Co(10-10)/monolayer SnS2 junction | ML-r²SCAN+rVV10 with HSE06 band edges (remark: this method failed a lab check) | electron barrier 0.72 eV
Ag(111)/monolayer HfS2 junction | ML-r²SCAN+rVV10 with HSE06 band edges (remark: this method failed a lab check) | electron barrier 0.24 eV
As(0001)/monolayer PtS2 junction | ML-r²SCAN+rVV10 with HSE06 band edges (remark: this method failed a lab check) | electron barrier 0.43 eV
Sb(01-12)/monolayer SnSe2 junction | ML-r²SCAN+rVV10 with HSE06 band edges (remark: this method failed a lab check) | electron barrier 0.13 eV
monolayer InSe on Cd(10-10) | ML-r²SCAN+rVV10 with HSE06 band edges (remark: this method failed a lab check) | electron barrier 0.14 eV
Ni(111)/monolayer WS2 junction | ML-r²SCAN+rVV10 with HSE06 band edges (remark: this method failed a lab check) | electron barrier 0.82 eV
Pt(111)/monolayer MoSi2N4 junction | ML-r²SCAN+rVV10 with HSE06 band edges (remark: this method failed a lab check) | electron barrier 1.39 eV